Neural-network predictions for known or invented materials:

Crystal, Space group, Theory, Remark, Magnetic moment per atom [μB/atom]
SmNbB2, Cmcm, ML-r²SCAN, 4f moments left out, 0.00